Surrogate-model predictions for possibly hypothetical materials (not first-principles results)

## Rh4PdB4 [P42/nmc, #137]
ML-r2SCAN results
imaginary part of the dielectric constant due to interband transitions at 3 eV: 14.2

## W2NbAl3 [P4/mmm]
ML-r2SCAN results
imaginary part of the dielectric constant due to interband transitions at 3 eV: 14.9

## HgNiTh [Cmcm, #63]
ML-r2SCAN results
imaginary part of the dielectric constant due to interband transitions at 3 eV: 14.5

## ordered ZnGa0.75Al0.25 [C2/m, #12]
ML-r2SCAN results
imaginary part of the dielectric constant due to interband transitions at 3 eV: 11.6

## Mo2Al2TiMg [P4/nmm, #129]
ML-r2SCAN results
imaginary part of the dielectric constant due to interband transitions at 3 eV: 21.0

## Sc2TiZn4Ge3 [P-4m2]
ML-r2SCAN results
imaginary part of the dielectric constant due to interband transitions at 3 eV: 18.4

## Al9CrLa2 [P4/mmm, #123]
ML-r2SCAN results
imaginary part of the dielectric constant due to interband transitions at 3 eV: 16.9

## Nb8AsSe4S3 [P42/mnm, #136]
ML-r2SCAN results
imaginary part of the dielectric constant due to interband transitions at 3 eV: 11.6

## Mn2Cu4Al3 [P-62m, #189]
ML-r2SCAN results
imaginary part of the dielectric constant due to interband transitions at 3 eV: 13.8

## Mg3LaSb [I4/mmm, #139]
ML-r2SCAN results
imaginary part of the dielectric constant due to interband transitions at 3 eV: 12.1

## RhTiSr [R-3m, #166]
ML-r2SCAN results
imaginary part of the dielectric constant due to interband transitions at 3 eV: 10.9

## ZnRh5S [P4/mmm, #123]
ML-r2SCAN results
imaginary part of the dielectric constant due to interband transitions at 3 eV: 15.0

## Au6CrMnSc4Mg4 [R-3m, #166]
ML-r2SCAN results
imaginary part of the dielectric constant due to interband transitions at 3 eV: 9.9

## Bi12Ni4Cu2Zn6Eu9 [Amm2, #38]
ML-r2SCAN results
imaginary part of the dielectric constant due to interband transitions at 3 eV: 15.8

## ordered BaIn1.5Ga0.5Zn2 [P-4m2, #115]
ML-r2SCAN results
imaginary part of the dielectric constant due to interband transitions at 3 eV: 14.2

## Ba3LaY3Ag2Te11 [I-4]
ML-r2SCAN+rVV10 results
imaginary part of the dielectric constant due to interband transitions at 3 eV: 8.6

## Zn3Zr9HO2 [P63mc, #186]
ML-r2SCAN results
imaginary part of the dielectric constant due to interband transitions at 3 eV: 13.6

## NiZr4C3 [P63/mmc, #194]
ML-r2SCAN results
imaginary part of the dielectric constant due to interband transitions at 3 eV: 13.4

## In2Pt9Y [P4/mmm, #123]
ML-r2SCAN results
imaginary part of the dielectric constant due to interband transitions at 3 eV: 14.7

## Ti3B4 [Immm, #71]
ML-r2SCAN results
imaginary part of the dielectric constant due to interband transitions at 3 eV: 15.0

## Y3Pd2 [P4/mbm]
ML-r2SCAN results
imaginary part of the dielectric constant due to interband transitions at 3 eV: 8.6

## In4NiCe [Cmcm, #63]
ML-r2SCAN results
imaginary part of the dielectric constant due to interband transitions at 3 eV: 15.7

## Ba2Zn2In [C2/m]
ML-r2SCAN results
imaginary part of the dielectric constant due to interband transitions at 3 eV: 9.5

## FeCo3Ga2Ge2 [Pn-3m]
ML-r2SCAN results
imaginary part of the dielectric constant due to interband transitions at 3 eV: 11.2